Estimated by a model fitted to DFT

Compound & Theory & W$_{sep}$ [J m-2] \\
\hline
film of Pbca ZnSb(010) on P$\bar{3}$m1 SrZn$_2$P$_2$(10$\bar{1}$1) & ML-predicted r²SCAN+rVV10 & 0.55 \\